Estimates, from a fitted model

Columns: ML-estimated melting point T_m [kelvins]; ML-estimated hardness H [GPa]; ML-estimated thermal conductivity [W m⁻¹ K⁻¹]; ML-estimated volume per atom [Å³ per atom]
potassium lanthanum iodide K3LaI6, 830, 0.51, 0.58, 45.7
lithium gold iodide Li3Au2I9, 600, 0.81, 0.67, 33.3
lanthanum phosphide La10P7, 2000, 4.01, 6.0, 27.2
cobalt digermanide (CoGe2), 1200, 6.7, 33, 14.39
TlSiTe2, 800, 0.95, 1.0, 32.1
Pd2Pt, 1800, 0.78, 68, 14.80
Sb2Se5Sn, 890, 0.91, 0.9, 27.1
K3Cd3GaCuCl16, 640, 1.06, 0.9, 27.5
cubic thallium lanthanum iodide Tl3LaI6 (space group Fm-3m, cubic), 750, 0.489, 0.32, 42.8
intermetallic Y2Ga8Ir, 1400, 3.19, 28, 18.32
orthorhombic cerium iron oxide CeFeO3 (space group Pnma, orthorhombic), 2100, 8.2, 5.4, 11.95
intermetallic HfAl6, 1400, 3.82, 32, 17.20
LuAg, 1500, 1.50, 43, 22.1
Cs2Se, 920, 0.401, 0.78, 44.1
PtBr2 (space group Pmmm), 660, 0.98, 4.3, 27.2
Se5Si3, 830, 1.10, 4.2, 27.2
C0.9024HfN0.0376, 4000, 28.1, 34, 12.71
Rb0.9K0.1OH, 650, 1.27, 1.1, 15.87
intermetallic ScAl6, 1300, 1.86, 72, 17.45
LuPt, 2400, 3.28, 40, 20.1
europium cadmium tin selenide EuCdSnSe4, 1200, 1.67, 0.9, 28.6
cadmium tin palladium sulfide CdSnPdS4, 1100, 2.61, 1.7, 21.6
thulium gallium oxide TmGaO3, 2100, 12.0, 7.3, 11.73
TaSi, 2400, 13.7, 25, 15.13
CuZn3As2, 1100, 2.86, 3.3, 17.53
intermetallic BaY9Co24Sn13, 1500, 7.5, 7.2, 17.20
SeH2, 300, 0.82, 4.2, 17.22
LaH0.92I1.92Br0.08, 1100, 1.43, 1.7, 30.9
cubic gold sulfide AuS3 (space group Fm-3m, cubic), 680, 1.48, 3.3, 22.5
cubic lanthanum calcium telluride La1.6Ca1.4Te4 (space group I-43d, cubic), 1600, 2.11, 1.0, 33.2
K3EuF6, 1200, 1.89, 2.1, 18.89
SbAu, 720, 1.45, 27, 23.3